Formula & Symmetry & Theory & Remark & Estimated E$_{gap}$ [eV] \\
\hline
Ga1 Ni1 O3 & R3c & ML-HSE06 & - & 0.25 \\
Ca2 N3 Nb1 & C2/c & ML-HSE06 & - & 2.58 \\
C17H15BrO & P21 & ML-HSE06 & - & 3.85 \\
CsK2VSe4 & I-42m & ML-HSE06 & - & 2.07 \\
Tl2CaBr4 & P21/c & ML-HSE06 & - & 4.23 \\
ordered Hf$_{0.6}$Zr$_{0.4}$ZnWO$_6$ & Pbcn & ML-HSE06 & - & 4.60 \\
Cs5 Se6 V2 & P1 & ML-HSE06 & - & 1.63 \\
Al2 As1 Cu1 Se2 & I-4m2 & ML-DD-r²SCANH with spin-orbit coupling & - & 1.96 \\
C2 Li4 Ni1 & Cmcm & ML-HSE06 & - & 0.00 \\
Sr3MoN4 & Pmm2 & ML-HSE06 & - & 2.45 \\
C19H14IN & P-1 & ML-DD-r²SCANH with spin-orbit coupling & - & 4.33 \\
BeCN2 & P-43m & ML-G0W0 with spin-orbit coupling & - & 6.40 \\
Nb25 O40 Sr4 & P2/m & ML-HSE06 & - & 0.00 \\
Cu1 La1 Mg1 S3 & P2$_1$/m & ML-HSE06+D3 & - & 1.67 \\
C1 N4 Ti2 & Immm & ML-HSE06 & - & 1.51 \\
Fr1 Se4 Si1 Tm1 & I-4 & ML-GW (G0W0 from r²SCAN) & 4f levels left out & 4.16 \\
Ba6RhSe2Pb3 & C2/m & ML-HSE06 & - & 0.00 \\
C$_{13}$H$_8$I$_2$FNO & P-1 & ML-HSE06 & - & 3.29 \\
Sr2AlSbSe5 & Cmc21 & ML-HSE06 & - & 1.88 \\
ordered CuBTe$_{1.2}$Se$_{0.8}$ & P2$_1$ & ML-HSE06 & - & 1.78 \\
N3 Ta1 Th1 & I4$_1$/acd & ML-GW (G0W0 from r²SCAN) & - & 1.53 \\
Cs2 Cu3 F12 In1 & C2/m & ML-HSE06 & - & 0.00 \\
P2 S6 V1 & Fdd2 & ML-HSE06 & - & 2.14 \\
La1 Zr2 & Pmn2$_1$ & ML-HSE06 & - & 0.00 \\